Predictions of a model fitted to DFT:

Pm-3m ThTe(100) on F-43m AlAs(110) by ML-r²SCAN+rVV10 with HSE06 band edges (remark: this method failed a lab check) -> electron barrier 0.68 eV
Ag(111)/YPO$_4$(100) contact by ML-r²SCAN+rVV10 with HSE06 band edges (remark: this method failed a lab check) -> electron barrier 3.40 eV
Ti(0001)/Mg$_3$Sb$_2$(0001) contact by ML-r²SCAN+rVV10 with HSE06 band edges (remark: this method failed a lab check) -> electron barrier -0.27 eV
NbRh$_3$(100)/La$_2$Pd$_2$O$_5$(100) contact by ML-r²SCAN+rVV10 with HSE06 band edges (remark: this method failed a lab check) -> electron barrier 0.70 eV
LaB$_6$(111)/RuGe(100) contact by ML-r²SCAN+rVV10 with HSE06 band edges (remark: this method failed a lab check) -> electron barrier 0.38 eV
Fm-3m TaC(100) on Fm-3m MgSe(100), fit 2 by ML-r²SCAN+rVV10 with HSE06 band edges (remark: this method failed a lab check) -> electron barrier 0.67 eV
R32 Ni3Se2(11-20) on R3m InSe(0001) by ML-r²SCAN+rVV10 with HSE06 band edges (remark: this method failed a lab check) -> electron barrier -0.10 eV
TaB$_2$(0001)/TcP$_3$(100) contact by ML-r²SCAN+rVV10 with HSE06 band edges (remark: this method failed a lab check) -> electron barrier 0.17 eV
Pt(100)/CaCrO$_4$(110) contact by ML-r²SCAN+rVV10 with HSE06 band edges (remark: this method failed a lab check) -> electron barrier 0.40 eV
Fm-3m Pt(111) on Cmc21 HfGeTe4(010) by ML-r²SCAN+rVV10 with HSE06 band edges (remark: this method failed a lab check) -> electron barrier 0.41 eV
Fm-3m TaN(100) on Pnma BiF3(010) by ML-r²SCAN+rVV10 with HSE06 band edges (remark: this method failed a lab check) -> electron barrier 1.07 eV
Tm(10$\bar{1}$0)/RbTbS$_2$(10$\bar{1}$4) contact by ML-r²SCAN+rVV10 with HSE06 band edges (remark: this method failed a lab check; 4f levels left out) -> electron barrier 0.24 eV